Note: every value here is a machine-learned estimate of the named method's result; none was calculated or measured. Some random noise has been added.

Here the interstitial detachment energy (cost of moving the added interstitial far from the cluster, all species neutral) for a single In2V defect in Ge after capturing an extra Zr atom between lattice sites is given by surrogate HSE06 hybrid DFT as 1.7 eV.
With exchange and correlation described by surrogate HSE06 hybrid DFT, the pair binding energy (neutral pair from neutral constituents, energy cost of separating the pair) for a Na–Hf defect pair (Na_Si–Hf_Si) in silicon-I is 2.4 eV.
At the surrogate HSE06 hybrid DFT level, the binding energy (positive if they attract) (between neutral defects) for a defect pair of an interstitial S atom and a substitutional Ga atom in Ge is about 0.2 eV.
At the surrogate HSE06 hybrid DFT level, the binding energy (neutral defects, positive means attraction) for Cd on Si's site next to Sb on Si's site in diamond cubic Si (Fd-3m) is 1.84 eV.
The cumulative binding energy for a vacancy with two Be and two Sb on neighbouring lattice sites in diamond-cubic Ge (remark: all defects neutral), according to surrogate HSE06 hybrid DFT, is 5.07 eV.
Note that the surrogate HSE06 hybrid DFT binding energy E_b (neutral defects, isolated defects minus complex) for the S_{i}–Zn_{i} center in Si-I is 0.91 eV.
The surrogate HSE06 hybrid DFT functional places the interstitial-to-cluster binding energy for the vacancy-dopant cluster S2V in diamond-cubic germanium with the Al interstitial attached (remark: all defects neutral) at 3.8 eV.
